These calculated values have been blurred a little, so none is exact.

We report the approximate r²SCAN trap level Et − Ev (+6/+3) for a vacancy–nitrogen defect pair (V_O–N_O) in hafnon (HfSiO4) (remark: the host may rearrange around N_O–v_O(+6); N_O–v_O(+6) may not be converged) as about -0.81 eV.
The metastable trap depth Ec − Et (0/−1) for a nitrogen–nitrogen defect pair (N_O–N_O) in monoclinic HfO2, according to approximate HSE, is about 2.26 eV.
Going by approximate HSE, the migration energy in the (0 1 0) plane for vacancy-assisted diffusion of substitutional lanthanum on hafnium sites in HfO2 (Pca2_1, No. 29, polar orthorhombic, 5- charge state) (remark: The r2SCAN search in 96 sites also met a path whose top is at only about 2.7 eV) should be 3.21 eV.
Within approximate HSE, the metastable trap level Et − Ev (+3/+2) for a nitrogen–fluorine defect pair (N_O–F_O) in monoclinic HfO2 comes to 1.77 eV.
The pairing energy (Al_Ga⁰ + C_O⁻¹ -> (Al_Ga–C_O)⁻¹, energy released on pairing) that approximate HSE assigns to Al on Ga's site next to C on O's site in β-Ga2O3 (C2/m) is about -0.25 eV.
If approximate HSE is used for a vacancy–carbon defect pair (V_N–C_N) in β-Si3N4, the resulting trap level Et − Ev (0/−1) is 3.21 eV.
The pairing energy (neutral pair from neutral constituents, energy released on pairing) that approximate HSE assigns to B on C's site next to Ge on C's site in C (Fd-3m) is 1.01 eV.
Our approximate HSE estimate of the three-dimensional migration energy for migration of the carbon interstitial in Y2O3 (Ia-3, No. 206, bixbyite, 4+ charge state) is about 2.39 eV.
We consider GaS on SiH (remark: this method failed a lab check: barrier for holes), for which the approximate r2SCAN+rVV10 with HSE06 band edges valence band offset ΔEv (positive if lower in GaS) is 1.4 eV.
[approximate r2SCAN+rVV10 with HSE06 band edges] The valence band offset ΔEv (positive if lower in CaFI) for 1L-CaFI/1L-WSe2 (remark: this method failed a lab check: barrier for holes) is about 1.65 eV.
The approximate r²SCAN number for the grain boundary segregation energy for the lowest-energy site of Al with Tl in solid solution (450 K) is -0.99 eV.
Evaluating the metastable trap level Et − Ev (+1/0) for a zirconium–germanium defect pair (Zr_La–Ge_La) in A-La2O3 (remark: Ge_La–Zr_La(0) has rearranged away from the named sites; the host may rearrange around Ge_La–Zr_La(0)) with approximate r²SCAN gives about 2.0 eV.
For an interfacial Zn_Ge or Zn_Si defect in the Si0.75Ge0.25/Si(001) heterostructure (1.69×10¹⁴ atoms/cm²) (remark: the alloy is an ordered stand-in), the approximate r²SCAN E(impurity in Si0.75Ge0.25) − E(impurity in Si) is -0.25 eV.
Turning to a vacancy–germanium defect pair (V_O–Ge_Zr) in m-ZrO2, the approximate PBE0 pairing energy (Ge_Zr⁻² + V_O⁺¹ -> (Ge_Zr–V_O)⁻¹, energy released on pairing) amounts to 2.1 eV.
